Estimated by a model fitted to DFT

Crystal  Method  Remark  Work of separation [J/m²]
Pnma SrCaGe(100) on R-3 ZnTiO3(0001)  ML-r2SCAN+rVV10  -  2.07
P63/mmc Co(10-10) on P63/mmc Ru(10-10)  ML-r2SCAN+rVV10  -  4.57
Fm-3m Au(100) on Fm-3m Rb2TeCl6(100)  ML-r2SCAN+rVV10  this method failed a lab check: work of separation  0.27
MnIr(110) (P4/mmm) on a BN(110) (F-43m) substrate  ML-r2SCAN+rVV10  this method failed a lab check: work of separation  2.55
CuAlO2(11-20) (R-3m) on a CaTe(100) (Fm-3m) substrate  ML-r2SCAN+rVV10  -  1.08
MnO2(110) (P42/mnm) on a KAuO2(010) (Pmmm) substrate  ML-r2SCAN+rVV10  -  0.55
TiN(001)/AlN(10−10) (wurtzite structure)  ML-r2SCAN+rVV10  this method failed its lab check  1.62
Fd-3m ZrMo2(100) on Pnma GeSe(100)  ML-r2SCAN+rVV10  this method failed a lab check: work of separation  3.1
Pd(100) (Fm-3m) on a Si2CN4(100) (Aea2) substrate  ML-r2SCAN+rVV10  this method failed a lab check: work of separation  1.65
Nb3Te4(10-10) (P63/m) on a Nb5Te4(110) (I4/m) substrate  ML-r2SCAN+rVV10  -  0.81
YbPd(111) (Pm-3m) on a Sr(10-10) (P63/mmc) substrate  ML-r2SCAN+rVV10  -  2.04
TiAl(101)/LiGaO2(100) (β-NaFeO2 structure)  ML-r2SCAN+rVV10  this method failed a lab check: a work of adhesion's change between two substrates  2.45
HfW2(100) (Fd-3m) on a CdP2(100) (Pna21) substrate  ML-r2SCAN+rVV10  this method failed a lab check: work of separation  3.32
R-3m LiPb(11-20) on P4/mbm Mo3B2(110)  ML-r2SCAN+rVV10  -  2.43
TaIr3(100) (Pm-3m) on a WB(112) (I41/amd) substrate  ML-r2SCAN+rVV10  -  5.34
Fm-3m RbBr(100) on Fm-3m MgO(100)  ML-r2SCAN+rVV10  -  0.26
TmTl(110) (Pm-3m) on a Hf3AlN(010) (Cmcm) substrate  ML-r2SCAN+rVV10  -  2.92
HfMo2(110) (Fd-3m) on a SrMg(111) (Pm-3m) substrate  ML-r2SCAN+rVV10  -  2.45
TlBiS2(0001) (R-3m) on a Rb2O(111) (Fm-3m) substrate  ML-r2SCAN+rVV10  -  0.63
Al(111) (Fm-3m) on a NiB(110) (Cmcm) substrate  ML-r2SCAN+rVV10  -  3.1
TmAu(100) (Pm-3m) on a Nb3Au(110) (Pm-3n) substrate  ML-r2SCAN+rVV10  -  3.7
TiN(001)/SrVO3(110) (cubic perovskite structure)  ML-r2SCAN+rVV10  this method has passed no lab check, and failed one on pairs that react  1.32
SrHg(110) (Pm-3m) on a Ni3Sn4(20-1) (C2/m) substrate  ML-r2SCAN+rVV10  -  1.68
Co2FeAl(110) (Fm-3m) on a GeO2(10-10) (P3121) substrate  ML-r2SCAN+rVV10  this method failed a lab check: work of separation  2.64